The following values are all machine-learning estimates of the named functional's results, rather than calculations or measurements. Some random noise has been added.

The table lists the ML-predicted HSE06 neutral-pair binding energy for the 1NN complex of the Se_As substitutional defect with C at a site normally held by As in In0.5Ga0.5As, with In and Ga in alternate (001) planes (the real alloy is mostly random) as 0.8 eV.
The ML-predicted HSE06 number for the pairing energy (isolated neutral defects minus neutral pair, positive if bound) of a complex of a single Sr atom replacing Ga and Au substituting for Ga at nearest-neighbour separation in In0.5Ga0.5As, with In and Ga in alternate (001) planes (the real alloy is mostly random) is 0.5 eV.
Within ML-predicted HSE06, the defect binding energy (pair and separate parts all uncharged, positive means bound) for a vacant Sn site and the Si-on-Sn substitution in adjacent positions in the litharge-type SnO lattice comes to 1.6 eV.
Question: For Ta on the B sublattice as a nearest neighbour of an empty N lattice site in cubic BN, what is the pair binding energy (energy of the isolated neutral defects minus that of the neutral pair) in ML-predicted HSE06? Answer: 4.6 eV.
This section concerns the V_Te defect immediately neighbouring an empty Te lattice site in CdTe, whose defect binding energy (pair and separate parts all uncharged, positive means bound) in ML-predicted HSE06 is 1.05 eV.
The ML-predicted HSE06 value of the neutral-state binding energy for an interstitial Pd atom and the Ru_Zn substitutional defect side by side in ZnO (P63mc) is 1.6 eV.
This section concerns a defect pair in zinc-blende ZnSe with Re occupying one Zn site next to the C_i defect (remark: all defects neutral), whose pairwise binding energy in ML-predicted HSE06 is about 4.4 eV.
As for the P_Si substitutional defect as a nearest neighbour of an interstitial Mo atom in 4H-SiC (remark: all defects neutral), the pair binding energy with ML-predicted HSE06 comes out at 1.1 eV.
The value we adopt for the ML-predicted HSE06 binding energy (energy released when two neutral defects form a neutral pair) of a complex of one Br atom in place of a host O atom and the Sb_O substitutional defect at nearest-neighbour separation in α-Al2O3 is about 3.5 eV.
